Machine-learning estimates, not calculations

| Crystal | Symmetry | Case | Functional | Remark | Result |
|---|---|---|---|---|---|
| cubic CeO₂ | - | N–Mg defect pair (N_O–Mg_Ce) | ML-estimated DFT-HSE06 | shallow levels aren't counted | (3+/5+) defect level above the top of the valence band 0.91 eV |
| β-Ga2O3 | C2/m | Ti on Ga's site next to interstitial K | ML-estimated DFT-HSE06 | shallow levels aren't counted | (+/2+) defect level above the top of the valence band 3.13 eV |
| diamond cubic Si | Fd-3m | interstitial Mn next to interstitial Si | estimated DFT-HSE06 | shallow levels aren't counted | (0/+) defect level above the top of the valence band 0.91 eV |
| monoclinic HfO₂ | P2₁/c | Ca–Be defect pair (Ca_Hf–Be_Hf) | ML-predicted DFT-HSE06 | shallow levels aren't counted | (4−/2−) defect level above the top of the valence band 2.29 eV |
| β-SiC | - | Mn–Sn defect pair (Mnᵢ–Sn_Si) | estimated DFT-HSE06 | shallow levels aren't counted | (+/2+) defect level above the top of the valence band 1 eV |
| bixbyite In2O3 | Ia-3 | Cl on O's site next to interstitial Fe | ML-predicted DFT-HSE06 | shallow levels aren't counted | (2+/3+) defect level above the top of the valence band 1.51 eV |
| wurtzite GaN | P6₃mc | vacancy–Ta defect pair (V_Ga–Ta_Ga) | ML-DFT-HSE06 | shallow levels aren't counted | (−/0) defect level above the top of the valence band 1.52 eV |
| α-BeO | - | K–Cr defect pair (Kᵢ–Crᵢ) | ML-estimated DFT-HSE06 | shallow levels aren't counted | (+/2+) defect level above the top of the valence band 4.99 eV |
| hexagonal La₂O₃ | - | vacancy–Sc defect pair (V_O–Sc_La) | estimated DFT-HSE06 | shallow levels aren't counted | (2−/0) defect level above the top of the valence band 5 eV |
| beta-Si₃N₄ | P6₃/m | vacancy–Hf defect pair (V_N–Hf_Si) | ML-predicted DFT-HSE06 | shallow levels aren't counted | (2−/−) defect level above the top of the valence band 4.34 eV |
| m-ZrO₂ | - | In–C defect pair (In_Zr–C_Zr) | surrogate DFT-HSE06 | shallow levels aren't counted | (0/+) defect level above the top of the valence band 0.8 eV |
| ordered Hf₀.₅Zr₀.₅O₂ | Pc | O–Sr defect pair (Oᵢ–Sr_Hf), an ordered alloy | ML-estimated DFT-HSE06 | shallow levels aren't counted | (4−/2−) defect level above the top of the valence band 2.53 eV |
| wurtzite AlN | P6₃mc | vacancy–As defect pair (V_Al–As_Al) | ML-DFT-HSE06 | shallow levels aren't counted | (−/0) defect level above the top of the valence band 2.02 eV |
| h-BN | P6₃/mmc | interstitial vanadium atom next to an interstitial Be atom | ML-predicted DFT-HSE06 | shallow levels aren't counted | (3+/4+) defect level above the top of the valence band 1.31 eV |
| alpha-Al₂O₃ | - | Se–Ca defect pair (Se_O–Ca_Al) | ML-DFT-HSE06 | shallow levels aren't counted | (2+/3+) defect level above the top of the valence band 0.9 eV |
| cubic diamond (C) | - | Cu-vacancy complex (V_C–Cu_C) | estimated DFT-HSE06 | shallow levels aren't counted | (−/0) defect level above the top of the valence band 1.61 eV |